Estimated by a model fitted to DFT

When the Ca_Ti substitutional defect with the Be_i defect as its nearest neighbour in anatase TiO2 is calculated with ML-predicted HSE06 (remark: shallow levels aren't counted), the +2/0 level relative to the VBM is 1.05 eV.
When Na occupying one Hf site and one Sr atom in place of a host Hf atom on neighbouring sites in monoclinic HfO2 is calculated with estimated HSE06 (remark: shallow levels aren't counted), the location of ε(0/-1) above the valence band edge is 0.88 eV.
When a complex of a S atom occupying a N site and a W_Al substitution in wurtzite AlN is calculated with ML-HSE06 (remark: shallow levels aren't counted), the transition level above valence band (-1/-2) is 5.41 eV.
When a complex of an extra, interstitial fluorine atom and a lithium interstitial in 4H-SiC is calculated with ML-HSE06 (remark: shallow levels aren't counted), the +2/0 ionization level above the VBM is 0.56 eV.
We ran ML-predicted HSE06 on the Ni_i defect immediately neighbouring one S atom in place of a host Si atom in silicon (remark: shallow levels aren't counted) and found that its transition level above valence band (+1/0) is 0.68 eV.
When B in place of one Al atom paired with Br substituting for O in α-Al2O3 is calculated with ML-predicted HSE06 (remark: shallow levels aren't counted), the +1/-1 level, VBM-referenced is 6.6 eV.
We ran ML-estimated HSE06 on the Li_Zr-S_O complex in monoclinic ZrO2 (P21/c) (remark: shallow levels aren't counted) and found that its ε(-1/-3) − E_V is 2.85 eV.
When the Al_In-Mn_In pair in bixbyite In2O3 (Ia-3) is calculated with estimated HSE06 (remark: shallow levels aren't counted), the transition level above valence band (+2/+1) is 0.56 eV.